Within ML-r²SCAN, CdOAsP (space group Cmc21) is found to have an electronic permittivity by r2SCAN of 7.8.
the orthorhombic Ca2SnO4 (111) surface (space group Pbam) was studied in ML-r2SCAN+rVV10, where its ionization potential equals 5.1 eV.
amorphous Ta75Zr13Al12 oxide was studied in ML-r2SCAN with HSE06's shift (remark: a learned potential made the glass; this method failed a lab check), where its predicted Tauc gap equals 4.7 eV.
Within ML-r²SCAN, the interchange of one Sr atom and one Rh atom in orthorhombic SrLaRh2O6 (space group Pmn2_1) (charge: 0) is found to have an energy to exchange two nearby atoms of 3.0 eV.
Within ML-HSE06, a substitutional Al impurity at the Si site in tetragonal BeSiAs2 (space group I-42d) (remark: further charges may be stable) is found to have a transition level above valence band (0/-1) of 0.1 eV.
Within ML-r²SCAN, a dilute P impurity in Ni is found to have a heat of solution from its element of -0.9 eV.
Within ML-r2SCAN+rVV10, ML MoSe2 on a Ni(100) electrode is found to have a unrelaxed work of separation of 1.4 J/m².
Within ML-r2SCAN+rVV10 on a learned potential's paths, Rb_i migration in rhombohedral RbMn4S8 (space group R-3m) (path: the easiest) is found to have a migration barrier of 0.5 eV.
the hexagonal ordered YNiGe0.5Si0.5 (10-10) surface (space group P-6m2) was studied in ML-r²SCAN, where its surface energy equals 1.8 J/m².
The (001) surface of La4Y4Sc12Ni3Ir (space group P1) was studied in ML-r²SCAN, where its adsorption energy of H by r2SCAN equals -1.2 eV.
Ir3Ru deposited on ZrO2 was studied in ML-r²SCAN (remark: a learned potential made the glass), where its unrelaxed work of separation equals 2.0 J/m².
ML ZrS3 on a Fe(100) electrode was studied in ML-r2SCAN+rVV10 with HSE06 band edges (remark: this method failed a lab check), where its electron barrier equals 0.2 eV.